| formula | symmetry | method | estimated V(dE_g/dV) [eV] |
|---|---|---|---|
| K₃VCrSbSe₅S₃ | R3c, No. 161 | ML-r2SCAN+rVV10 | 0.82 |
| Na4GeO3(NCs2)2 | C2/c | ML-DFT (r2SCAN) | -4.23 |
| CaZrNi2Bi2 | I-42d | ML-DFT (r2SCAN) | -0.07 |
| SrCrSiAs₂N₂ | C2/c, No. 15 | ML-DFT (r2SCAN) | 0.57 |